Values estimated by a neural network

ML-r2SCAN meta-GGA run on Ba solute in Cu at 450 K finished: free energy of segregation to grain boundaries = -2.3 eV
ML-r2SCAN meta-GGA run on H solute in hcp Co at 450 K finished: free energy of segregation to grain boundaries = -0.2 eV
ML-r2SCAN meta-GGA run on Al solute in Rh at 450 K finished: free energy of segregation to grain boundaries = -0.2 eV
ML-r2SCAN meta-GGA run on S solute in Al at 400 K finished: free energy of segregation to grain boundaries = -1.1 eV
ML-r2SCAN meta-GGA run on H solute in Ir at 450 K finished: free energy of segregation to grain boundaries = -0.6 eV
ML-r2SCAN meta-GGA run on Pt in Au at 600 K finished: free energy of segregation to grain boundaries = -0.1 eV
ML-r2SCAN meta-GGA run on F solute in Al at 650 K finished: free energy of segregation to grain boundaries = -0.7 eV
ML-r2SCAN meta-GGA run on Zr solute in Ta at 600 K finished: free energy of segregation to grain boundaries = -0.5 eV
ML-r2SCAN meta-GGA run on F solute in Ir at 850 K finished: free energy of segregation to grain boundaries = -1.5 eV
ML-r2SCAN meta-GGA run on Au solute in Cu at 450 K finished: free energy of segregation to grain boundaries = -0.3 eV
ML-r2SCAN meta-GGA run on Ta solute in Ti at 600 K finished: free energy of segregation to grain boundaries = -0.2 eV
ML-r2SCAN meta-GGA run on P solute in Ni at 900 K finished: free energy of segregation to grain boundaries = -1.0 eV
ML-r2SCAN meta-GGA run on O solute in Ag at 800 K finished: free energy of segregation to grain boundaries = -0.3 eV
ML-r2SCAN meta-GGA run on Ti in Ni at 800 K finished: free energy of segregation to grain boundaries = -0.4 eV
ML-r2SCAN meta-GGA run on Li solute in Ag at 800 K finished: free energy of segregation to grain boundaries = -0.1 eV
ML-r2SCAN meta-GGA run on Au in Pt at 750 K finished: free energy of segregation to grain boundaries = -0.1 eV